Estimates for ideal, clean interfaces

## P63/mmc WB2(0001) on F-43m BN(100)
ML-r²SCAN+rVV10 results
remark: this method failed a lab check: work of separation
W_sep: 4.6 J m⁻²

## F-43m ZrCoBi(110) on Pnma YF3(010)
ML-r²SCAN+rVV10 results
W_sep: 0.8 J m⁻²

## B₂₇-TiB (001)/bcc V (100) interface
ML-r²SCAN+rVV10 results
W_sep: 7.1 J m⁻²

## fcc Rh (110)/tetragonal TaP (001) interface
ML-r²SCAN+rVV10 results
W_sep: 5.4 J m⁻²

## monoclinic ScNbO₄ (010)/tetragonal KAgO (110) interface
ML-r²SCAN+rVV10 results
W_sep: 0.6 J m⁻²

## hexagonal Mg (101̄0)/L12 VRh₃ (111) interface
ML-r²SCAN+rVV10 results
W_sep: 3.1 J m⁻²

## cubic FeNi₃ (100)/monoclinic As₂Te₃ (201) interface
ML-r²SCAN+rVV10 results
remark: this method failed a lab check: work of separation
W_sep: 2.5 J m⁻²

## monoclinic Pt₃Si (111̄)/TiSi₂ (111) (Fddd) interface
ML-r²SCAN+rVV10 results
W_sep: 3.4 J m⁻²